# Learned estimates of DFT results for possibly hypothetical materials

ML-r2SCAN+rVV10 predicts that GaRhF6 [C2/m] has a conduction-band effective mass of 2.38 m₀.
ML-r2SCAN+rVV10 gives Ba<sub>6</sub>Y<sub>3</sub>At<sub>3</sub>Br<sub>4</sub>O<sub>6</sub>F<sub>2</sub> [P222, #16] a conduction-band effective mass of 0.58 m₀.
ML-r2SCAN+rVV10 gives ZnSn2Se4 [C2] a conduction-band effective mass of 0.41 m₀.
ML-r2SCAN+U+rVV10 gives S3H7MnNO7 [P21/c] a conduction-band effective mass of 8.5 m₀.
ML-r2SCAN+rVV10 gives FrCs<sub>3</sub>K<sub>2</sub>Rb<sub>2</sub>Cl<sub>8</sub> [Cmce, #64] a conduction-band effective mass of 0.43 m₀.
ML-r²SCAN gives Cs<sub>3</sub>Y<sub>4</sub>Sc<sub>2</sub>Cu<sub>3</sub>S<sub>12</sub> [Aem2, #39] a conduction-band effective mass of 0.73 m₀.
ML-r²SCAN gives Sr<sub>2</sub>SnOF<sub>6</sub> [Cc, #9] a conduction-band effective mass of 0.66 m₀.
ML-r2SCAN+rVV10 gives CaZrCl<sub>6</sub> [C2/m, #12] a conduction-band effective mass of 2.22 m₀.
ML-r2SCAN+rVV10 gives triclinic Cl₈H₂RbV [P1̄, no. 2] a conduction-band effective mass of 5.1 m₀.
ML-r2SCAN+rVV10 predicts that C<sub>14</sub>H<sub>13</sub>N<sub>5</sub>OZn [P-1, #2] has a conduction-band effective mass of 6.3 m₀.
ML-r²SCAN gives Cu2C5NH4SBr [Pc] a conduction-band effective mass of 2.76 m₀.
ML-HSE06 with spin-orbit coupling where it matters, over all directions gives La<sub>9</sub>Be<sub>2</sub>Ga<sub>3</sub>Te<sub>20</sub> [C2/c, #15] a conduction-band effective mass of 0.82 m₀.
ML-r²SCAN predicts that CaBi<sub>3</sub>P<sub>3</sub>O<sub>13</sub> [C2/c, #15] has a conduction-band effective mass of 1.36 m₀.
ML-r²SCAN predicts that Rb<sub>5</sub>KF<sub>6</sub> [C2/m, #12] has a conduction-band effective mass of 0.49 m₀.
ML-r2SCAN+rVV10 gives Ba<sub>5</sub>Sr<sub>5</sub>Ta<sub>12</sub>O<sub>40</sub> [P-1, #2] a conduction-band effective mass of 0.90 m₀.
ML-r²SCAN predicts that BaIn<sub>2</sub>SnO<sub>6</sub> [C2, #5] has a conduction-band effective mass of 0.32 m₀.
ML-r²SCAN predicts that LaAgO3 [Pnma] has a conduction-band effective mass of 1.77 m₀.
ML-r²SCAN predicts that In2C2O5S2 [I4/mmm] has a conduction-band effective mass of 0.60 m₀.
ML-r2SCAN+U predicts that FrFe(SO<sub>4</sub>)<sub>2</sub> [R-3, #148] has a conduction-band effective mass of 13.4 m₀.
ML-r²SCAN gives YCu2ScO2Se2 [P4mm] a conduction-band effective mass of 1.34 m₀.
ML-r2SCAN+U predicts that AlVO(BO<sub>3</sub>) [P2<sub>1</sub>/c, #14] has a conduction-band effective mass of 0.83 m₀.
ML-r²SCAN predicts that HgTcF<sub>6</sub> [C2/m, #12] has a conduction-band effective mass of 1.12 m₀.
ML-r²SCAN predicts that BaEuAg<sub>2</sub>Se<sub>2</sub>F<sub>2</sub> [P4mm, #99] has a conduction-band effective mass of 0.31 m₀.
ML-r2SCAN+rVV10 predicts that K2BiScTe4 [P2/m] has a conduction-band effective mass of 0.64 m₀.
ML-r2SCAN+U+rVV10 predicts that KCdCoCl6 [C2/c] has a conduction-band effective mass of 22.8 m₀.
ML-r²SCAN predicts that Ac2Pu2Hf2Mg2NiO18 [P312] has a conduction-band effective mass of 23.6 m₀.
ML-r²SCAN predicts that SrSnV<sub>2</sub>WO<sub>11</sub> [Cc, #9] has a conduction-band effective mass of 3.6 m₀.
ML-HSE06 with spin-orbit coupling where it matters, over all directions predicts that Sr<sub>2</sub>ZnTeO<sub>6</sub> [C2/m, #12] has a conduction-band effective mass of 0.36 m₀.
ML-HSE06 with spin-orbit coupling where it matters, over all directions predicts that CdZnSi<sub>2</sub>P<sub>4</sub> [P6<sub>3</sub>mc, #186] has a conduction-band effective mass of 0.36 m₀.
ML-r²SCAN gives Na<sub>2</sub>BeSnP<sub>2</sub> [P3m1, #156] a conduction-band effective mass of 0.46 m₀.
ML-r2SCAN+rVV10 gives KPtH<sub>2</sub>Cl<sub>8</sub> [P-1, #2] a conduction-band effective mass of 7.8 m₀.
ML-r2SCAN+rVV10 gives DyAl<sub>2</sub>PBr<sub>6</sub> [Cmcm, #63] a conduction-band effective mass of 1.47 m₀.